These calculated values have been blurred a little, so none is exact.

With exchange and correlation described by approximate r²SCAN, the segregation energy normalized by the number of defects for a Σ17(410) Cu grain boundary doped interstitially with O at position 1 is about -1.26 eV.
For the segregation energy normalized by the number of defects of the (100) twist grain boundary (Σ5) of cobalt decorated with B on the tightest substitutional site, N on the most spacious one and F in interstitial position 3, approximate r2SCAN (Ansatz, mesh ang: 32) yields -0.9 eV.
With approximate r2SCAN (Ansatz, on a learned potential's structure, grain ang: 15, mesh ang: 40, relaxed ang: 10), the segregation energy normalized by the number of defects for a Σ3(112) boundary in tungsten, modeled in a 3-fold cell, with H occupying interstitial void 1 and Si substituting for W at the roomy site is about -0.04 eV.
The approximate r2SCAN (VASP, on a learned potential's structure, coarse mesh) functional places the segregation energy normalized by the number of defects for the Cu Σ17(223) GB with S substituted for Cu at the loose site at about -0.2 eV.
We consider the Ru (10$\bar{1}$5) grain boundary with O at interstitial site 1, for which the approximate r2SCAN (Ansatz, relaxing) segregation energy normalized by the number of defects is about -2.3 eV.
The entry for a Σ9(221) grain boundary in Rh with S in hole 1 records the approximate r²SCAN segregation energy normalized by the number of defects as about -1.29 eV.
In the approximate r²SCAN description of a Σ17(410) copper grain boundary with sulfur replacing the host atom at the compact site, the segregation energy normalized by the number of defects is about -0.91 eV.
Question: For the W Σ19(116) GB with B segregated interstitially to both site 1 and site 2, what is the segregation energy normalized by the number of defects in approximate r2SCAN (Ansatz, relaxing)? Answer: about -3.34 eV.
The entry for W Σ9(114) GB (structure 2) + Cl_i (site 2) + Cl_W (large-volume site) records the approximate r2SCAN (Ansatz, on a learned potential's structure, mesh ang: 24, spin orbit: True) segregation energy normalized by the number of defects as about -3.33 eV.
With approximate r²SCAN, the segregation energy normalized by the number of defects for the O-doped Mo Σ5(210) GB (interstitial site 1) is about -3.12 eV.
